ML-r2SCAN+rVV10 with HSE06 band edges predicts that In2Ge2O7 (010) (C2/m) with an YCu5 (0001) (P6/mmm) overlayer (remark: this method failed a lab check) has an electron barrier of 0.0 eV.
ML-HSE06 + spin-orbit coupling gives an In0.375Al0.625As/GaAs0.8125P0.1875 heterostructure (substrate: In0.25Ga0.75As(001)) (remark: this method failed a lab check) a hole barrier from the first layer into the second of -0.3 eV.